{"formula": "FrRb₂CrO₄", "sg": "I4̄2m", "xc": "ML-HSE", "predicted band gap [eV]": 2.3}
{"formula": "CdIn₄P₄Se", "sg": "R3m", "case": "tantalum on the indium site (TaIn)", "xc": "ML-HSE", "remark": "further charges may be stable", "transition level above valence band (+1/0) [eV]": 1.0}
{"formula": "Ba₅In₂Bi₂O₁₃", "sg": "P6₃22", "xc": "ML-HSE", "formation energy [eV/atom]": -1.9}
{"formula": "rutile IrO₂(100)/chalcopyrite AgGaTe₂(110) interface", "xc": "ML-r2SCAN+rVV10 with HSE06 band edges", "remark": "this method failed a lab check", "electron barrier [eV]": 0.7}
{"formula": "SrSm₂O₄", "sg": "Fd3̄m", "case": "nitrogen on the oxygen site (NO)", "xc": "ML-HSE", "remark": "further charges may be stable; 4f levels left out", "transition level above valence band (0/-1) [eV]": 2.3}
{"formula": "P", "sg": "R3̄m", "case": "dilute Si impurity", "xc": "ML-r2SCAN+rVV10", "heat of solution from its element [eV]": 0.5}
{"formula": "CuAuSeS₃", "sg": "P1̄", "xc": "ML-r2SCAN+rVV10", "bulk modulus [GPa]": 38}
{"formula": "CoBa₂", "sg": "P6₃/mmc", "case": "(101̄0) face", "xc": "ML-r²SCAN", "work function [eV]": 2.2}
{"formula": "V₂Ge₇PbO₂₁", "sg": "P3̄", "xc": "ML-r²SCAN", "mean electron effective mass [m_e]": 1.5}
{"formula": "Li₆Mg₃Sc₁₈Ga₄Pt₁₅", "sg": "I4̄m2", "xc": "ML-r²SCAN", "plasma frequency [eV]": 2.0}
{"formula": "Ir5Ag4Au", "sg": "P4/mmm", "xc": "ML-r²SCAN", "bulk modulus [GPa]": 200}
{"formula": "Sn deposited on 6H-SiC(0001)", "xc": "ML-r2SCAN with HSE06 band edges", "remark": "this method failed a lab check", "electron barrier [eV]": 1.0}
{"formula": "Ba2CuCl6", "sg": "P21/c", "xc": "ML-HSE", "predicted band gap [eV]": 2.8}
{"formula": "Ca₂SnP₆", "sg": "C2/m", "xc": "ML-r2SCAN+rVV10", "plasma frequency [eV]": 1.4}
{"formula": "CsCl-type PrCd(110)/orthorhombic Ag₂GeS₃(110) interface", "xc": "ML-r2SCAN+rVV10 with HSE06 band edges", "remark": "this method failed a lab check; 4f levels left out", "electron barrier [eV]": 0.2}
{"formula": "RhTe₂/SnS monolayer", "xc": "ML-r2SCAN+rVV10 with HSE06 band edges", "remark": "this method failed a lab check", "electron barrier [eV]": 1.5}
{"formula": "SrLa2Ga6", "sg": "P6/mmm", "xc": "ML-r²SCAN", "phonon-limited resistivity at 300 K [μΩ cm]": 82}
{"formula": "Ti₃Lu gate on a-SiO₂", "xc": "ML-r²SCAN", "remark": "a learned potential made the glass", "unrelaxed work of separation [J/m²]": 3.3}
{"formula": "Li₅VSi₂O₈", "sg": "C2", "xc": "ML-r2SCAN+U", "predicted band gap [eV]": 1.8}
{"formula": "amorphous Zr₀.₄₈Al₀.₂₅Hf₀.₂₄Sr₀.₀₃O₀.₄₄₁N₀.₉₃₆", "xc": "ML-r2SCAN+rVV10", "remark": "a learned potential made the glass", "density [g/cm³]": 6.2}
{"formula": "amorphous Si69Ti31 oxynitride with 32% N", "xc": "ML-r²SCAN", "remark": "a learned potential made the glass", "formation energy [eV/atom]": -2.3}
{"formula": "CsZr₁₁Al₃Sb₂", "sg": "P4/mmm", "xc": "ML-r²SCAN", "predicted band gap [eV]": 0.0}
{"formula": "La₂AgPt₃", "sg": "Cm", "xc": "ML-r²SCAN", "plasma frequency [eV]": 3.2}
{"formula": "NbGaS₂I₄", "sg": "Pna2₁", "xc": "ML-r²SCAN", "bulk modulus [GPa]": 8}